Surrogate-model predictions

[ML-predicted r2SCAN+rVV10] P6/mmm LaGa2(0001) on R-3m Y2C(0001): ideal work of separation (W_sep) = 2.8 J/m2
[ML-predicted r2SCAN+rVV10] Sr2NI (0001) grown on AgCd2GaS4 (010): ideal work of separation (W_sep) = 0.32 J/m2
[ML-predicted r2SCAN+rVV10] ZrGe (110) grown on PtSi (101): ideal work of separation (W_sep) = 2.6 J/m2
[ML-predicted r2SCAN+rVV10] I4/mmm OsAl2(101) on Fm-3m NaCl(100): ideal work of separation (W_sep) = 0.36 J/m2
[ML-predicted r2SCAN+rVV10] NiSb (10-11) grown on Ir (110): ideal work of separation (W_sep) = 4.04 J/m2
[ML-predicted r2SCAN+rVV10] ZrSi2 (010) grown on HfN (100): ideal work of separation (W_sep) = 2.78 J/m2
[ML-predicted r2SCAN+rVV10] Fm-3m ScSe(100) on P-43m Cu3VSe4(100) (remark: this method failed a lab check: work of separation): ideal work of separation (W_sep) = 1.24 J/m2
[ML-predicted r2SCAN+rVV10] BaF2 (110) grown on MgH2 (100): ideal work of separation (W_sep) = 0.74 J/m2